# Properties predicted by machine learning for materials that may not exist

According to ML-r2SCAN+rVV10, the (01-12) surface of In4Bi3 (R-3) has a vacuum work function of 4.12 eV.
According to ML-HSE06 + spin-orbit coupling, the AlGaAs (75% Al)/AlAs heterojunction, (001) orientation, at the in-plane lattice constant of In0.5625Al0.4375P (remark: this method failed a lab check) has a valence band discontinuity ΔEv (positive if higher in Al0.75Ga0.25As) of 0.15 eV.
At the ML-r2SCAN+rVV10 level, the (001) facet of BaAu2GeSe4 (I222, No. 23) (from the bulk band edges) shows an ionization potential (IP) of 5.02 eV.
According to ML-r2SCAN+rVV10 with HSE06 band edges, PbI2 monolayer in contact with Mg(10-10) (remark: this method failed a lab check) has a Schottky barrier Φn of -0.40 eV.
According to ML-r2SCAN on a learned potential's paths, N migration by the interstitial mechanism in WMo2N3 (P63mc) (path: the easiest) has a migration energy ΔEm of 1.84 eV.
According to ML-DFT (r2SCAN), amorphous (Sc2O3)0.81(Y2O3)0.15(Ta2O5)0.04 (remark: a learned potential made the glass) has a predicted energy gap including band tails of 3.96 eV.
At the ML-DFT (r2SCAN) level, the (102) surface of Ti2Fe (I4/mmm) shows a surface energy of 2.25 J m-2.
According to ML-DFT (r2SCAN), amorphous SiO2/HfO2 with an oxide layer of Ge, at 10.9×10¹⁴ cations/cm² (remark: a learned potential made the glass; this method failed a lab check; the HfO2 is largely crystalline) has a threshold voltage shift ΔVth of -0.060 V.
According to ML-r2SCAN+rVV10, Ca4GeBr4 (C2/m, No. 12) has an electron effective mass m* of 0.47 m₀.
At the ML-hybrid DFT (HSE06) level, amorphous (La2O3)0.212(SiO2)0.412(SrO)0.376 (remark: a learned potential made the glass) shows a predicted energy gap including band tails of 5.23 eV.
According to ML-r2SCAN+rVV10, CdAg3Ge2Cl9 (C2/m, No. 12) (at 300 K) has an isotopically pure lattice thermal conductivity of 0.45 W/m-K.
At the ML-DFT (r2SCAN) level, Cd2BAsSeS (P3m1, No. 156) (temperature: 300) shows an isotope-pure κph at T = 300 K, averaged over directions (BTE, r2SCAN) of 7.4 W/m-K.
At the ML-r2SCAN+rVV10 level, C14H8Ag2N8 (P-1, No. 2) shows an incompressibility of 21.0 GPa.
According to ML-r2SCAN+rVV10 with HSE06 band edges, a film of CaTiO3(001) on Ta2Te5(100) (C2/c) has a valence band discontinuity ΔEv (positive if higher in CaTiO3) of -2.35 eV.
At the ML-r2SCAN+rVV10 level, Li3SmBr6 (R-3, No. 148) shows an electron effective mass m* of 3.4 m₀.
According to ML-r2SCAN+rVV10 with HSE06 band edges, MoS2 monolayer in contact with Fe(110) (remark: this method failed a lab check) has a Schottky barrier Φn of 0.76 eV.